crystal, space group, theory, remark, result
YMn2Co4Ge6, Cmmm, ML-r2SCAN, -, plasma frequency 2.42 eV
diamond(100) contacted by TiNi₂Ga, -, ML-r2SCAN, -, interface energy 3.76 J/m²
Bi₂In₅Se, I4̄2d, ML-r2SCAN, -, resistivity at 300 K 100 μΩ cm
TaTi₃FeO₁₀, Fdd2, ML-r2SCAN+U, -, electron effective mass 8.4 m_e
In2LiNp3S6, C2/m, ML-HSE06, -, estimated band gap 1.07 eV
InGaAs₂(001) contacted by LaPt₅, -, ML-r2SCAN, -, interface energy 0.36 J/m²
FeLi, P4/mmm, ML-PBEsol+SOC, -, resistivity at 300 K 16.0 μΩ cm
(100)-oriented BeGa₂₈B₂Ir₇ surface, I4/m, ML-r2SCAN, -, work function 4.40 eV
AlₓGa₁₋ₓSb (x = 0.0625)–AlAs₁₋ₓSbₓ (x = 0.75) heterointerface grown on InAs₀.₉₃₇₅Sb₀.₀₆₂₅(001), -, ML-HSE06+SOC, this method failed a lab check, hole barrier from the first layer into the second 0.52 eV
amorphous silicon boron calcium oxide (Si₀.₆₂B₀.₂₂Ca₀.₁₆O₁.₇₃), -, ML-r2SCAN, a learned potential made the glass, static dielectric constant 5.22
amorphous IGTO (Sn:In:Ga = 63:22:15), -, ML-r2SCAN+rVV10, a learned potential made the glass, Young's modulus 125 GPa
(001)-oriented Sc₁₀O₁₉ surface, P4₂/n, an ML model of the study of adsorption in HSE06 (starting from r2SCAN+rVV10's structures), -, adsorption energy of O by HSE06 2.77 eV